Machine-learning estimates, not calculations

When trigonal discandium carbide (01-11) on a cubic LuMg(100) substrate is calculated with ML-r²SCAN+rVV10, the work per unit area to separate the interface into two free surfaces is 1.9 J/m².

We ran ML-r²SCAN+rVV10 on osmium(0001)/TiAl-terminated Ti3AlC(111) (remark: this method has passed no lab check, and failed one on pairs that react) and found that its reversible work per unit area to separate the interface into two free surfaces is 5.8 J/m².

When face-centered cubic palladium(110) on an orthorhombic praseodymium scandate (100) substrate is calculated with ML-r²SCAN+rVV10 (remark: this method failed a lab check: work of separation), the work per unit area to separate the interface into two free surfaces is 1.9 J/m².

When tetragonal platinum(II) sulfide (110) on an orthorhombic Ba3P4(010) substrate is calculated with ML-r²SCAN+rVV10, the work per unit area to separate the interface into two free surfaces is 1.5 J/m².

When orthorhombic FeAl3Si2(001) on a cubic tantalum carbide (100) substrate is calculated with ML-r²SCAN+rVV10, the work per unit area to separate the interface into two free surfaces is 2.5 J/m².

We ran ML-r²SCAN+rVV10 on monoclinic niobium ditelluride (20-1) on a monoclinic Cu6Sn5(100) substrate and found that its work per unit area to separate the interface into two free surfaces is 0.7 J/m².

We ran ML-r²SCAN+rVV10 on cubic cobalt disilicide (110) on a cubic barium stannate (100) substrate (remark: this method failed a lab check: work of separation) and found that its work per unit area to separate the interface into two free surfaces is 1.8 J/m².

We ran ML-r²SCAN+rVV10 on tetragonal copper gallium diselenide (110) on a perovskite potassium tantalate (110) substrate and found that its work per unit area to separate the interface into two free surfaces is 1 J/m².

We ran ML-r²SCAN+rVV10 on Cu3Au(111) on Nb2C(01−12) (anti-CdI2 structure) (remark: this method has passed no lab check, and failed one on pairs that react) and found that its reversible work per unit area to separate the interface into two free surfaces is 3.1 J/m².

When tetragonal SrGa4(112) on a cubic antiperovskite Na3OCl(100) substrate is calculated with ML-r²SCAN+rVV10 (remark: this method failed a lab check: work of separation), the work per unit area to separate the interface into two free surfaces is 1.2 J/m².

When I-42m Cu2HgGeS4(001) on P-43m Cu3TaSe4(110) is calculated with ML-r²SCAN+rVV10, the work per unit area to separate the interface into two free surfaces is 0.6 J/m².

We ran ML-r²SCAN+rVV10 on orthorhombic calcium zirconate (001) on a trirutile-type magnesium bismuthate (110) substrate and found that its work per unit area to separate the interface into two free surfaces is 1.6 J/m².